Task: estimate the ML-r2SCAN+rVV10 result for the Sn2Cu2Pr(103) surface in I4/mmm, no. 139.
Answer: surface energy 1.00 J/m2